# Surrogate-model predictions for materials that may not exist (not calculations)

Ti$_5$V$_{24}$Ru$_{15}$Rh$_4$ (space group R32) by ML-DFT (r2SCAN) => plasma energy 3.04 eV
InGaP (In content 50%)–Al$_{0.25}$Ga$_{0.75}$As$_{0.5625}$Sb$_{0.4375}$ heterointerface on InP(001) by ML-HSE06 + SOC (remark: this method failed a lab check) => barrier height for electrons going from the first layer to the second layer 0.16 eV